Estimated by a model fitted to DFT

compound & symmetry & case & method & result \\
\hline
o-hafnium(IV) oxide & Pca2$_1$ & As–Ti complex ($\mathrm{As_{Hf}}$–$\mathrm{Ti_{Hf}}$) & ML-HSE06 & binding energy (> 0 is attractive) for $\mathrm{As_{Hf}}^{•}$ + $\mathrm{Ti_{Hf}}^{×}$ → ($\mathrm{As_{Hf}}$–$\mathrm{Ti_{Hf}}$)$^{•}$ 0.33 eV \\
3C-SiC & F-43m & interstitial Cr next to interstitial H & ML-estimated HSE06 & binding energy (> 0 is attractive) for $\mathrm{Cr_{i}}^{•}$ + $\mathrm{H_{i}}$′ → ($\mathrm{Cr_{i}}$–$\mathrm{H_{i}}$)$^{×}$ 1.52 eV \\